Surrogate-model predictions

ML-predicted DFT-HSE06 predicts that a pair made of Hf-site In and Hf-site La in monoclinic hafnium dioxide [P2_1/c, No. 14] has a binding energy (positive if they attract) (In_Hf(0) + La_Hf(0) → In_Hf–La_Hf(0)) of 1.25 eV.